Machine-learning estimates for possibly hypothetical materials

## single-layer TiS₃ in contact with Ta(111)
ML-r²SCAN+rVV10 results
work of adhesion W_adh for rigid separation: 6.75 J m⁻²

## orthorhombic ZrCuSi (Pnma, #62)
ML-DFT (r2SCAN) results
bulk modulus B_0: 154 GPa

## melt-quenched amorphous Zr₂₄.₇B₁₃.₃O₄₇.₁N₁₄.₉
ML-r²SCAN with HSE06's shift results
remark: a learned potential made the glass; this method failed a lab check
estimated optical gap E_opt from Tauc extrapolation: 3.82 eV

## amorphous Si51Sc36La13 oxynitride with 35% N
ML-DFT (r2SCAN) results
remark: a learned potential made the glass
formation energy per atom (ΔE_f): -2.61 eV atom⁻¹

## Cmcm Sr₂Ta₂O₇(010) on a P4₂/nmc HfO₂(001) substrate
ML-r²SCAN+rVV10 with HSE06 band edges results
valence band offset ΔE_v (positive if lower in the substrate): 0.10 eV

## melt-quenched amorphous P/B/Si-doped Al₂O₃ (10 cation % P, 8 cation % B and 5 cation % Si)
ML-r²SCAN+rVV10 results
remark: a learned potential made the glass
E: 127 GPa

## melt-quenched amorphous (Si₀.₈₉Hf₀.₁₁)O₂
ML-r²SCAN with HSE06's shift results
remark: a learned potential made the glass; this method failed a lab check
estimated optical gap E_opt from Tauc extrapolation: 6.68 eV

## W₃Mo/ZrO₂ interface
ML-DFT (r2SCAN) results
remark: a learned potential made the glass; this method failed a lab check
effective work function (EWF): 4.02 eV